# Surrogate-model predictions for materials that may not exist (not simulated directly)

| crystal | symmetry | case | method | remark | result |
|---|---|---|---|---|---|
| Th5Ge4Sb | I4/m | - | ML-r2SCAN+rVV10 | - | estimated band gap 0.00 eV |
| Al42As36P22 glass (at.%) | - | - | ML-r2SCAN+rVV10 | a learned potential made the glass | formation energy -0.51 eV/atom |
| BiTi2O5 | P21/m | at 300 K | ML-r2SCAN+U | - | isotopically pure lattice thermal conductivity 3.15 W/(m K) |
| Al3PdLa4 | P4/mmm, no. 123 | - | ML-DFT (r2SCAN) | - | plasma frequency 3.12 eV |
| MnCuP2Se6 | P1, no. 1 | - | ML-r2SCAN+rVV10 | - | shear modulus 15.9 GPa |
| Ta3Pt on amorphous SiO2 | - | - | ML-DFT (r2SCAN) | a learned potential made the glass | unrelaxed work of separation 2.05 J/m² |
| K3AsP3 | C2/c, no. 15 | temperature: 300 | ML-r2SCAN+rVV10 | - | mean lattice thermal conductivity with one isotope of each element at 300 K by the Boltzmann equation in r2SCAN 0.70 W/(m K) |
| Bi3SbP6N14 | R-3m | O on N's site | ML-hybrid DFT (HSE06) | further charges may be stable | transition level above valence band (+1/0) 2.43 eV |
| Bi in Ru at 600 K | - | - | ML-DFT (r2SCAN) | - | free energy of segregation to grain boundaries -1.05 eV |
| Sr (001) on a NaF (110) substrate | - | - | ML-r2SCAN+rVV10 with HSE06 band edges | - | electron barrier 1.17 eV |
| Ga4SrO7 | Pmn2_1, no. 31 | Ga interstitial (Ga_i) | ML-r2SCAN with HSE06 band edges | further charges may be stable | transition level above valence band (+1/0) 4.56 eV |
| amorphous Ge0.6Ga0.4O1.8 on GaN | - | - | ML-r2SCAN with hybrid band edges | a learned potential made the glass; this method failed a lab check | electron barrier 0.82 eV |
| Ni (001) on a LiTaO3 (10−10) substrate | - | - | ML-r2SCAN+rVV10 with HSE06 band edges | - | electron barrier 1.47 eV |
| Ti4Nb3Al | Im-3m | - | ML-DFT (r2SCAN) | - | estimated band gap 0.00 eV |
| V16CuBa7O48 | P1, no. 1 | - | ML-r2SCANh | - | formation energy -2.79 eV/atom |
| a-ZrO2 covered by crystalline Ta3Ti | - | - | ML-DFT (r2SCAN) | a learned potential made the glass | unrelaxed work of separation 3.95 J/m² |
| Ga4ZnPd3Y2(001) slab | P-4m2, no. 115 | - | an ML model of the study of adsorption in HSE06+D4 (starting from r2SCAN's structures) | - | adsorption energy of F by HSE06+D4 -2.17 eV |
| W (110) on a NaCl (110) substrate | - | - | ML-r2SCAN+rVV10 with HSE06 band edges | - | electron barrier 2.11 eV |
| FeGa3 | P42/mnm | Nb on Ga's site | ML-r2SCAN with HSE06 band edges | further charges may be stable | transition level above valence band (+1/0) 0.70 eV |
| In0.25Ga0.75As0.25Sb0.75–Cd0.375Mg0.625S0.375Te0.625 heterointerface, coherently strained to (001)-oriented InP | - | - | ML-HSE06+SOC | this method failed a lab check | electron barrier from the first layer into the second 0.34 eV |
| CaMgSi | P-62m | - | ML-DFT (r2SCAN) | - | formation energy -0.48 eV/atom |
| largely disordered Tl3Cd on amorphous ZrO2 | - | - | ML-DFT (r2SCAN) | a learned potential made the glass; this method failed a lab check | effective work function 3.88 eV |
| Y3Sb3IrRh | Cmce | - | ML-DFT (r2SCAN) | - | formation energy -1.08 eV/atom |
| InCs3O3 | Cmcm, no. 63 | - | ML-r2SCAN+U+rVV10 | - | formation energy -1.53 eV/atom |